Within ML-r2SCAN+rVV10, the Pbca palladium diselenide (001)/Fd-3m silicon(111) interface, coincidence cell 4 is found to have an interface dipole of 0.20 eV. Within ML-r2SCAN+rVV10, the R-3c aluminum fluoride (01-12)/C2/m arsenic telluride (001) interface is found to have an interface dipole of 0.38 eV. Within ML-r2SCAN+rVV10, P-1 Ca2V2O7(101) on Pm-3m SrTiO3(100) is found to have an interface dipole of -0.33 eV. the P4/mmm titanium aluminide (101)/I4₁/amd yttrium orthovanadate (110) interface was studied in ML-r2SCAN+rVV10, where its interface dipole equals -0.35 eV. the Fm-3m lithium iodide (110)/Pca2₁ hafnium oxide (100) interface was studied in ML-r2SCAN+rVV10, where its interface dipole equals -0.35 eV. Within ML-r2SCAN+rVV10, P63/mmc MgMoN2(10-12) on F-43m LiZnN(110) is found to have an interface dipole of 1.42 eV. Within ML-r2SCAN+rVV10, Fm-3m LiBr(110) on C2/c CaAl4O7(11-1) is found to have an interface dipole of 0.27 eV. the Pnma platinum silicide (101)/Pnma tin sesquisulfide (001) interface was studied in ML-r2SCAN+rVV10, where its interface dipole equals 0.35 eV.